# ML estimates for possibly hypothetical materials (not calculations)

| formula | method | electron barrier [eV] |
|---|---|---|
| V(110) on SnO2(101) (rutile structure) | ML-r2SCAN+rVV10 with HSE06 band edges | -0.3 |
| NiAl (110)/YPO4 (100) (zircon type) | ML-r2SCAN+rVV10 with HSE06 band edges | 3.4 |
| AgMg(110) on LaGaO3(010) (orthorhombic perovskite structure) | ML-r2SCAN+rVV10 with HSE06 band edges | 2.2 |
| Cu (111)/ThO2 (110) (fluorite type) | ML-r2SCAN+rVV10 with HSE06 band edges | 3.3 |
| Cr(110) on ZnWO4(010) (wolframite structure) | ML-r2SCAN+rVV10 with HSE06 band edges | 0.4 |
| Os (0001)/Ga2O3 (0001) (corundum structure) | ML-r2SCAN+rVV10 with HSE06 band edges | 2.0 |
| Al3Sc (111)/PbF2 (110) (fluorite type) | ML-r2SCAN+rVV10 with HSE06 band edges | 1.9 |
| W(110) on Li2SiO3(100) (lithium metasilicate structure) | ML-r2SCAN+rVV10 with HSE06 band edges | 2.6 |